compound; space group; theory; mean electron mass [electron masses]
Al2(CN2)3; R-3c, rhombohedral; ML-r2SCAN; 1.0